Estimated by a model fitted to DFT

With ML-HSE, we obtain for Li on Hf's site next to a vacancy of Hf in monoclinic HfO2 (space group P21/c) a pair binding energy (positive = bound) for Li_Hf (q = -3) + V_Hf (q = 0) ⇌ (Li_Hf-V_Hf) (q = -3) of 1.07 eV.

Calculations on the Be_Ga–Mg_Ga pair in InGaZnO₄ (space group #10) (modeled as an ordered alloy) with ML-predicted HSE (remark: shallow levels aren't counted) yield an E(-/2-) - E_VBM of 1.28 eV.

Calculations on the Sb_Si–Cuᵢ pair in diamond cubic Si with ML-predicted HSE yield a pair binding energy (positive = bound) for Sb_Si (q = +1) + Cuᵢ (q = +1) ⇌ (Sb_Si-Cuᵢ) (q = +2) of -0.4 eV.

With surrogate HSE, we obtain for Si on Al's site next to Sn on Al's site in alpha-Al2O3 (space group R-3c) a pair binding energy (positive = bound) for neutral defects of 2.65 eV.

With ML-HSE, we obtain for Al on Ga's site next to interstitial Cl in zinc-blende GaAs (space group F-43m) (remark: shallow levels aren't counted) an E(+/-) - E_VBM of 0.71 eV.

With ML-estimated r²SCAN, we obtain for Fᵢ migration in Rh (space group #225) (fcc) a migration barrier of 0.78 eV.

With estimated HSE, we obtain for S on O's site next to interstitial Be in α-quartz GeO2 (space group P3121) a pair binding energy (positive = bound) for S_O (q = 0) + Beᵢ (q = 0) ⇌ (S_O-Beᵢ) (q = 0) of 0.46 eV.

Calculations on the Lu_Ga–Sc_Ga pair in β-Ga₂O₃ (space group #12) with ML-predicted HSE yield a pair binding energy (positive = bound) for Lu_Ga (q = 0) + Sc_Ga (q = 0) ⇌ (Lu_Ga-Sc_Ga) (q = 0) of 0.05 eV.